These calculated values have been blurred a little, so none is exact

| formula | case | theory | binding energy in the neutral charge state [eV] |
|---|---|---|---|
| bixbyite In2O3 | 1NN complex of N substituting for O with the Ti_In substitutional defect | approximate HSE06 | 0.78 |